# Neural-network predictions for possibly hypothetical materials

## Ca₂Ge₄Pd₃Pt (P-4m2)
ML-r²SCAN results
estimated band gap with SOC: 0.00 eV

## BaF₄La₂S₂ (I4/mmm)
ML-r2SCAN shifted to the HSE06 gap results
birefringence at a wavelength of 589 nm: 0.156

## NiSi2O5 (P-1)
ML-r2SCAN+U shifted to the HSE06 gap results
birefringence at a wavelength of 589 nm: 0.031

## B₂Be₃C₅V₃Zr (P4/mbm)
ML-r²SCAN results
product of resistivity and electron mean free path along the most favourable axis: 16.9 ×10⁻¹⁶ Ω m²